| Crystal | Symmetry | Theory | Result |
|---|---|---|---|
| CaCN2 | R-3m | ML-DFT (r2SCAN) | αV/3 at 300 K 9.6 10⁻⁶/K |
| Ba₂PtSn | Cmcm, No. 63 | ML-r²SCAN, quasi-harmonic to first order | αV/3 at 300 K (r2SCAN) 16.1 10⁻⁶/K |
| Fe₃Ni₆Ge₄B₂ | Immm, No. 71 | ML-r²SCAN, quasi-harmonic to first order | αV/3 at 300 K (r2SCAN) 13.2 10⁻⁶/K |
| Mg3As2O8 | Cmce | ML-DFT (r2SCAN) | αV/3 at 300 K 8.4 10⁻⁶/K |